a-Si21.5Al5.6Zr5.3Mg2.8O64.8 was studied in ML-r2SCAN+rVV10 (remark: a learned potential made the glass), where its formation energy per atom equals -3.09 eV atom⁻¹.
a-GeTeSe (atomic ratio Ge:Te:Se = 53:28:19) was studied in ML-r2SCAN+rVV10 (remark: a learned potential made the glass), where its formation energy per atom equals 0.01 eV atom⁻¹.
amorphous Ni84Al11B5 was studied in ML-r2SCAN meta-GGA (remark: a learned potential made the glass), where its formation energy per atom equals -0.07 eV atom⁻¹.
Within ML-r2SCAN meta-GGA, Zr3Co metallic glass (remark: a learned potential made the glass) is found to have a formation energy per atom of -0.02 eV atom⁻¹.
Within ML-r2SCAN+rVV10, amorphous Sn44Hf25Ga16In15 oxide (remark: a learned potential made the glass) is found to have a formation energy per atom of -2.30 eV atom⁻¹.
Within ML-r2SCAN+rVV10, a-Al15.3Ba11.1Hf9.9Sr4.9O58.8 (remark: a learned potential made the glass) is found to have a formation energy per atom of -3.38 eV atom⁻¹.
Within ML-r2SCAN+rVV10, a-SiN:H (70 at.% Si, 23 at.% N and 7 at.% H, mass density 2.267 g cm⁻³) (remark: a learned potential made the glass) is found to have a formation energy per atom of -0.21 eV atom⁻¹.
a-Hf27.6Nb4.9O67.5 was studied in ML-r2SCAN+rVV10 (remark: a learned potential made the glass), where its formation energy per atom equals -3.60 eV atom⁻¹.